A fitted model's guesses for materials that may not exist.

ML-DD-RSH-CAM gives an I vacancy in rhombohedral RbZn₂(BO₃)I₂ [R32] (remark: further charges may be stable) a (0/+1) donor level above the valence band of 4.85 eV.